Estimates, from a fitted model

Columns: ML-estimated band gap [eV]; ML-estimated indentation hardness [GPa]; ML-estimated volume per atom [Å³/atom]; ML-estimated temperature of fusion [kelvin]; ML-estimated thermal conductivity [W/(m K)]
calcium copper oxide (Ca₀.₈Cu₀.₂O) is 2.2, 7.8, 12.90, 2244, 4.61
CaCd₄Ho₆Te₂S₁₂ is 2.3, 2.96, 25.3, 1632, 1.23
Cl₂CuSTb (Cmcm, No. 63) is 2.7, 1.87, 22.0, 1066, 0.95
Mg2MoSO7 is 4.7, 4.99, 13.58, 1144, 2.29
CdSiH₂O₄ is 5.0, 3.96, 10.56, 1068, 2.93
Mg5(AlSe4)2 is 3.6, 2.15, 23.8, 1451, 2.36
CuGeS₂ is 1.9, 3.90, 19.23, 1014, 3.15
cadmium gallium aluminum sulfide (CdGa₀.₇₅Al₁.₂₅S₄) (I4̄, No. 82) is 3.7, 3.10, 22.4, 1418, 1.94
Cs₂TeSe₃ is 1.8, 0.93, 39.4, 788, 0.459
calcium tin nitride (Ca₄SnN₄) is 1.8, 6.4, 16.71, 1681, 4.19
silver copper gallium selenide (Ag₀.₉₉Cu₀.₀₁GaSe₂) is 1.8, 2.02, 24.4, 1126, 0.98
K2V3S8 is 0.67, 1.99, 22.5, 1036, 1.46
CdIn4Sb2Te10 is 0.69, 1.06, 32.5, 844, 0.50
GeS₀.₀₄Se₀.₉₆ is 1.2, 1.27, 22.9, 857, 1.59
manganese chromium oxide (Mn₀.₉₇Cr₀.₀₃O) is 3.7, 4.65, 11.06, 2011, 6.6
potassium bismuth germanide (K₃BiGe₄) (P2/c, No. 13) is 0.80, 1.51, 31.4, 862, 0.95
europium chromium selenide (Eu₃Cr₄Se₉) is 1.0, 3.13, 22.6, 1548, 1.49
Bi0.8Y0.2FeO3 is 2.1, 6.4, 12.48, 1401, 2.58
CaBiO₂I is 3.2, 2.09, 21.8, 1325, 1.34
lutetium ytterbium vanadium oxide (Lu₀.₁₃Yb₀.₈₇VO₄) is 3.8, 7.8, 12.90, 2070, 4.04
cesium iron selenide (CsFeSe₂) is 1.0, 0.95, 31.6, 1123, 1.90
Sr₃B₂N₄ is 3.5, 4.79, 16.40, 1605, 3.28
Mg₅(Bi₇O₁₃)₂ is 2.8, 4.34, 15.19, 1280, 1.65
Ba2.3Sr0.7MgTa2O9 is 4.3, 10.9, 13.71, 2125, 2.11